Properties predicted by machine learning for known or invented materials (not first-principles results):

ML-r2SCAN+rVV10 gives Sc(0001) on Pt2Si(112) (ThH2 structure) (remark: this method failed a lab check) an equilibrium contact angle of 2 deg.
ML-r²SCAN gives cubic Nb6IrGa in Pm-3, no. 200 a real permittivity ε′ at 633 nm of -8.7.
ML-r²SCAN gives Ag2Pt3Zn in Pc a (ρλ)_max (worst transport axis) of 15.9 ×10⁻¹⁶ Ω m².
ML-r²SCAN predicts that trigonal Pt4Si in P-3m1, no. 164 has a mass per unit volume of 17.6 g/cm^3.
ML-r2SCAN+U predicts that N3Mo2O12 in Pbcn has a density of states at the Fermi energy including spin-orbit interaction of 0.137 per eV per atom.
ML-r2SCAN+rVV10 and r2SCAN gives triclinic Ga7Te10 in P1, no. 1 a largest longitudinal component of the piezoelectric stress tensor in any direction of 0.10 C/m².
ML-r2SCAN + SOC predicts that orthorhombic RbHClF in Ima2, no. 46 has a r2SCAN gap with SOC of 6.08 eV.
ML-r²SCAN gives tetragonal ThNiPdTb5 in I4mm, no. 107 a single-crystal elastic constant C12 of 42 GPa.
ML-r2SCAN shifted to the HSE06 gap gives trigonal Ca3SO6 in P-31m, no. 162 a zero-frequency electronic refractive index of 1.76.
ML-r2SCAN+rVV10 predicts that Pt2AlSe3 in P-3m1 has a reflectance at a wavelength of 450 nm of 46.1 %.
ML-r2SCAN+rVV10 shifted to the HSE06 gap gives rhombohedral Ba3FeUO6 in R-3c, no. 167 a direct absorption coefficient at 589 nm of 0.1 per μm.
ML-r2SCAN shifted to the HSE06 gap gives rhombohedral RaAcON in R3m, no. 160 a zero-frequency electronic refractive index of 2.34.
ML-r²SCAN predicts that Ti3MnNi6Bi2Pd2Rh4 in P4/mmm has a total magnetic moment per atom of 0.252 μ_B/atom.
ML-r²SCAN gives tetragonal ScNiSb2C in P4/mmm, no. 123 an interband ε_2 at 0.5 eV of 41.9.
ML-r2SCAN shifted to the HSE06 gap gives monoclinic Rb2TbInSi4O12 in C2/c, no. 15 an optical anisotropy Δn in the long-wavelength limit of 0.0124.
ML-r²SCAN predicts that orthorhombic CaMgScZn2 in Cmmm, no. 65 has an interband ε_2 at 1.5 eV of 17.5.
ML-r2SCAN+rVV10 gives orthorhombic SrSnOTe in Pnma, no. 62 (300 K) a median phonon lifetime (heat-carrying modes) of 7.2 ps.
ML-r2SCAN+rVV10 shifted to the HSE06 gap gives monoclinic S6H4ClIO in P2_1/c, no. 14 a direct absorption coefficient at 589 nm of 0.0 per μm.
ML-r2SCAN+rVV10 gives amorphous 56SnO2·29WO3·15GeO2 (remark: a learned potential made the glass) a mean coordination of the cations of 5.38.
ML-r2SCAN+U predicts that orthorhombic H3MnO4 in Pmn2_1, no. 31 (300 K) has a C_V per unit volume of 2.35 MJ/(m³ K).
ML-r2SCAN+rVV10 gives tetragonal Sr4IMo2 in I-42d, no. 122 an interband ε_2 at 1.25 eV of 14.7.
ML-r2SCAN+U gives the (11-20) surface of Ce(HCO2)3 in R3m (from the bulk band edges) an EA of 2.74 eV.
ML-r²SCAN gives tetragonal Mg2Ni5Al in P4/mmm, no. 123 an atomization energy per atom of 4.01 eV/atom.
ML-r²SCAN gives orthorhombic ScFeGa in Pnma, no. 62 a bulk resistivity × electron mean free path of 22.8 ×10⁻¹⁶ Ω m².